Approximate values from a learned model for materials that may not exist

ML-r2SCAN+rVV10 with HSE06 band edges run on Fm-3m KBr(110)/Pm-3m BaSnO3(110) heterointerface finished: ΔE_v (KBr relative to BaSnO3) = -0.1 eV
ML-r2SCAN+rVV10 with HSE06 band edges run on Fm-3m NaBr(100)/F-43m SiC(110) heterointerface finished: ΔE_v (NaBr relative to SiC) = -1.8 eV
ML-r2SCAN+rVV10 with HSE06 band edges run on F-43m ZnSe(110)/F-43m CdSe(110) heterointerface finished: ΔE_v (ZnSe relative to CdSe) = 0.1 eV
ML-r2SCAN+rVV10 with HSE06 band edges run on P6_3/mmc MoS2(0001)/I4/mmm Ca4As2O(001) heterointerface finished: ΔE_v (MoS2 relative to Ca4As2O) = -0.8 eV
ML-r2SCAN+rVV10 with HSE06 band edges run on Fm-3m CaO(100)/Fm-3m Rb2Se(110) heterointerface finished: ΔE_v (CaO relative to Rb2Se) = -0.8 eV
ML-r2SCAN+rVV10 with HSE06 band edges run on P4/nmm NaMgAs(001) on Fm-3m PbSe(111), fit 2 finished: ΔE_v (NaMgAs relative to PbSe) = -0.2 eV
ML-r2SCAN+rVV10 with HSE06 band edges run on Fm-3m K2Te(111)/P6_3/mmc MoTe2(0001) heterointerface finished: ΔE_v (K2Te relative to MoTe2) = 0.4 eV
ML-r2SCAN+rVV10 with HSE06 band edges run on F-43m AlSb(110) on F-43m GaAs(110) finished: ΔE_v (AlSb relative to GaAs) = 0.0 eV
ML-r2SCAN+rVV10 with HSE06 band edges run on R-3m CsICl2(01-12)/Fm-3m GeTe(111) heterointerface finished: ΔE_v (CsICl2 relative to GeTe) = -2.3 eV
ML-r2SCAN+rVV10 with HSE06 band edges run on Fm-3m KCl(100) on I-42d CuInSe2(101) finished: ΔE_v (KCl relative to CuInSe2) = -2.5 eV
ML-r2SCAN+rVV10 with HSE06 band edges run on P4_12_12 SiO2(100)/Pmc2_1 AlInN2(100) [wurtzite (11-20)] heterointerface finished: ΔE_v (SiO2 relative to AlInN2) = -2.3 eV
ML-r2SCAN+rVV10 with HSE06 band edges run on Cmcm Ta3N5(023) on F-43m BN(110) finished: ΔE_v (Ta3N5 relative to BN) = 0.4 eV
ML-r2SCAN+rVV10 with HSE06 band edges run on Fm-3m AgCl(100) on F-43m CdSe(110), fit 2 finished: ΔE_v (AgCl relative to CdSe) = -0.4 eV
ML-r2SCAN+rVV10 with HSE06 band edges run on P-4m2 AlGaAs2(100) [zincblende (110)]/Ibam Ba2ZnSb2(110) heterointerface finished: ΔE_v (AlGaAs2 relative to Ba2ZnSb2) = -0.9 eV
ML-r2SCAN+rVV10 with HSE06 band edges run on Ia-3 Y2O3(110)/Fd-3m Lu2Sn2O7(110) heterointerface finished: ΔE_v (Y2O3 relative to Lu2Sn2O7) = 0.2 eV
ML-r2SCAN+rVV10 with HSE06 band edges run on P6_3/mmc BaAgSb(0001)/F-43m SiC(110) heterointerface finished: ΔE_v (BaAgSb relative to SiC) = 1.9 eV
ML-r2SCAN+rVV10 with HSE06 band edges run on R-3m CdCN2(01-12)/P-3m1 CaZn2As2(0001) heterointerface finished: ΔE_v (CdCN2 relative to CaZn2As2) = -1.7 eV
ML-r2SCAN+rVV10 with HSE06 band edges run on Immm CsO(011)/P4/mmm K2PtCl4(001) heterointerface finished: ΔE_v (CsO relative to K2PtCl4) = 1.8 eV
ML-r2SCAN+rVV10 with HSE06 band edges run on I-42d CuGaSe2(110)/P6_3/mmc Na3As(10-10) heterointerface, coincidence cell 2 finished: ΔE_v (CuGaSe2 relative to Na3As) = -0.6 eV
ML-r2SCAN+rVV10 with HSE06 band edges run on F-43m InP(110)/R-3m Sr2NI(0001) heterointerface finished: ΔE_v (InP relative to Sr2NI) = 0.7 eV
ML-r2SCAN+rVV10 with HSE06 band edges run on Fd-3m La2Zr2O7(110) on F-43m InAs(110) finished: ΔE_v (La2Zr2O7 relative to InAs) = -2.6 eV
ML-r2SCAN+rVV10 with HSE06 band edges run on Pnma YAlO3(001)/R3m GeTe(11-20) heterointerface finished: ΔE_v (YAlO3 relative to GeTe) = -3.8 eV
ML-r2SCAN+rVV10 with HSE06 band edges run on R-3m CuInO2(11-20)/I23 Bi12SiO20(100) heterointerface finished: ΔE_v (CuInO2 relative to Bi12SiO20) = 1.4 eV
ML-r2SCAN+rVV10 with HSE06 band edges run on I4/m Ga2Te5(101) on R-3c RhF3(01-12) finished: ΔE_v (Ga2Te5 relative to RhF3) = 1.4 eV
ML-r2SCAN+rVV10 with HSE06 band edges run on I-42m Zr3GeO8(001)/R-3c Al2O3(01-12) heterointerface, coincidence cell 2 finished: ΔE_v (Zr3GeO8 relative to Al2O3) = -0.1 eV
ML-r2SCAN+rVV10 with HSE06 band edges run on Fm-3m BaTe(100)/I4/mmm Sr2ZnN2(001) heterointerface finished: ΔE_v (BaTe relative to Sr2ZnN2) = -0.7 eV
ML-r2SCAN+rVV10 with HSE06 band edges run on Pm-3m SrTiO3(110)/P4_2/mnm SnO2(110) heterointerface, coincidence cell 2 finished: ΔE_v (SrTiO3 relative to SnO2) = 0.6 eV
ML-r2SCAN+rVV10 with HSE06 band edges run on Pm-3m LaAlO3(110)/P-31m SrSb2O6(10-11) heterointerface finished: ΔE_v (LaAlO3 relative to SrSb2O6) = 1.3 eV
ML-r2SCAN+rVV10 with HSE06 band edges run on C2/c SrSiO3(10-1)/I-4 Cu2ZnSnS4(100) heterointerface finished: ΔE_v (SrSiO3 relative to Cu2ZnSnS4) = -3.0 eV
ML-r2SCAN+rVV10 with HSE06 band edges run on Fm-3m LiF(100)/I4/mmm SrO2(001) heterointerface, coincidence cell 2 finished: ΔE_v (LiF relative to SrO2) = -3.7 eV
ML-r2SCAN+rVV10 with HSE06 band edges run on 6H SiC(0001)B/4H SiC(11-20) heterointerface finished: ΔE_v (film relative to the substrate) = -0.5 eV
ML-r2SCAN+rVV10 with HSE06 band edges run on Pm-3m BaSnO3(110)/I4/mmm Ca4Sb2O(001) heterointerface finished: ΔE_v (BaSnO3 relative to Ca4Sb2O) = -3.2 eV